Predictions of a model fitted to DFT for known or invented materials

Calculations on K (110) on top of MgF₂ (101) (rutile type) with ML-r2SCAN+rVV10 (remark: this method failed a lab check) yield an ideal work of separation (W_sep) of 0.32 J/m2.
Calculations on amorphous Hf78Si8Y8La6 oxide with ML-r2SCAN+rVV10 (remark: a learned potential made the glass) yield a formation energy E_f of -3.70 eV/atom.
With ML-r2SCAN+rVV10 with HSE06 band edges, we obtain for a film of pyrite-type RuSe₂ (100) on rhombohedral RbHoSe₂ (0001), coincidence cell 2 (remark: 4f levels left out) a valence-band offset (RuSe₂ minus RbHoSe₂) of -1.16 eV.
Calculations on interstitial In in PbZrO4 (I41/a) with an ML model of the study of a defect (r2SCAN+rVV10, against HSE06's band edges) (remark: further charges may be stable) yield a ΔHf of the defect at EF = E_VBM + Eg/2 in its most favorable growth limit of 2.18 eV.
With ML-r²SCAN, we obtain for the MgSi/a-ZrO₂ interface (remark: a learned potential made the glass) a rigid work of separation of 2.38 J/m2.
With ML-r²SCAN, we obtain for amorphous SiYMgAlOxNy (Si:Y:Mg:Al = 39:25:22:14, O:N = 82:18) (remark: a learned potential made the glass) a zero-frequency dielectric constant of 10.6.
With ML-r2SCAN with hybrid band edges, we obtain for amorphous TiO2 on Ge7Sn (remark: a learned potential made the glass; this method failed a lab check) a conduction-band offset (TiO₂ minus Ge₇Sn) of 1.41 eV.
With ML-r²SCAN, we obtain for Y3Sc5O12 (P1) a hole eff. mass of 5.5 mₑ.
With ML-r2SCAN+rVV10, we obtain for MgSnP2 (P-4m2) an isotopically pure average lattice thermal conductivity at 300 K (r2SCAN, BTE) of 29.2 W/mK.
Calculations on Cu₂S (copper(I) sulfide) (#12) with ML-r²SCAN yield an αV/3 at 300 K of 18.4 ppm/K.
With ML-HSE, we obtain for GdMn4NiBi6O18 (P-1) an estimated energy band gap of 1.45 eV.
Calculations on ZrOS (zirconium oxysulfide) (#198) with ML-r²SCAN yield an isotopically pure average lattice thermal conductivity at 300 K (r2SCAN, BTE) of 9.6 W/mK.